# Learned estimates of DFT results for real and hypothetical materials (not simulated directly)

With ML-r²SCAN, we obtain for the CdS (0001)/IrSi interface an areal energy density of the interface of 1.48 J m-2.
With ML-r²SCAN, we obtain for the Si (110)/TiC interface an areal energy density of the interface of 0.69 J m-2.
With ML-r²SCAN, we obtain for Hf2Pd on InGaP2(110) an areal energy density of the interface of -0.11 J m-2.
Calculations on the Ge (001)/VNi₂Ga interface with ML-r²SCAN yield an areal energy density of the interface of 0.63 J m-2.